Estimates, from a fitted model

Columns: ML-estimated band gap [eV]; ML-estimated T_m [K]; ML-estimated volume per atom V₀ [Å³]
Na3IN2O6, 3.23 630 14.83
MgCdGe2As4, 1.12 1000 24.6
LiSe, 1.48 900 19.82
CuAsHgSe3, 1.02 780 23.5
Cs2Al3Ga3Se10, 3.09 1200 29.2
Sb0.36Bi0.64SeI [Pnma], 1.36 780 31.9
Ga0.12In0.88Te2Ag, 1.03 1000 32.4
HfZn0.1Pb0.9O3 [Pbam], 3.56 1800 13.90
In0.01Sn0.99S, 1.10 1100 24.5
Tb2Na2Eu6O13, 3.18 2100 14.25
Cs2.76Tl0.24Ho2Br9, 4.52 1100 36.9
K2NaIn0.97Ga0.03Cl6, 4.46 860 27.0
CrFe2Br2O11, 2.00 790 14.26
MnAg2GeS4 [Pmn2_1], 2.32 1100 22.0
MgSb, 0.73 1000 27.2
PbTe0.45Sr0.15Se0.35S0.05, 0.51 1100 31.4
CaGaAlSe4, 3.18 1300 25.3
Ce0.84Gd0.16O2, 3.14 2700 13.36
CsBa2As3O10, 4.69 1300 17.69
P3H5O10, 7.91 470 10.70
Pb3Se3O8F, 3.71 970 16.19
Ti0.6CrAgSn0.4S4, 0.64 1300 19.23
Sr2Ag3Br7, 3.64 780 28.9
Ba0.8Sr0.2HgS2, 1.99 1200 27.4
Pr2Te4S11, 1.59 930 25.2
Cu2ZnSn0.47Si0.53Se4 [I-42m], 1.40 1200 22.0
H0.1Li3.9SrN2, 1.76 1100 13.86
AlCoO3 [P4mm], 2.33 1800 9.05
K2MgPb3S8, 1.77 880 26.4
SeReTe, 0.80 1600 22.5
Mg3Gd2(TaS4)4, 1.42 1500 21.0
Mn2Ge2As3P [C2], 1.00 1000 21.4